crystal, space group, theory, result
YCu3Ga2, P6/mmm, ML-r²SCAN, localised surface plasmon Q factor (−ε_1/ε_2) for 633 nm light 0.31
CaTiMo(AgO₄)₃, #9, ML-r2SCAN+U, separation between the lowest conduction band and the next one of the same spin 0.02 eV
"1T-PtTe₂(0001) on trigonal Mg₄Ta₂O₉(0001), coincidence cell 2", -, ML-r2SCAN+rVV10, interface dipole (ID) 0.04 eV
Ba₃Gd₂MoO₉, #164, ML-r²SCAN, magnetization 0.137 T